{"compound": "film of crystalline V3Mo on a-ZrO2", "method": "ML-r2SCAN", "remark": "a learned potential made the glass", "work of separation W_sep without relaxation [J/m2]": 3.73}
{"compound": "film of TiY on a-ZrO2, with 2 interfacial O atoms per nm²", "method": "ML-r2SCAN", "remark": "a learned potential made the glass", "work of separation W_sep without relaxation [J/m2]": 4.68}
{"compound": "film of crystalline Nb3Au on a-ZrO2", "method": "ML-r2SCAN", "remark": "a learned potential made the glass", "work of separation W_sep without relaxation [J/m2]": 3.21}
{"compound": "film of crystalline W3Zr on a-ZrO2", "method": "ML-r2SCAN", "remark": "a learned potential made the glass", "work of separation W_sep without relaxation [J/m2]": 3.83}